Properties predicted by machine learning for real and hypothetical materials (not first-principles results)

[ML-HSE06 with spin–orbit coupling] GaAsSb (Sb content 31.25%)/CdS interface, coherently strained to (110)-oriented GaSb (remark: this method failed a lab check): VBO (GaAs0.6875Sb0.3125 relative to CdS) = 1.66 eV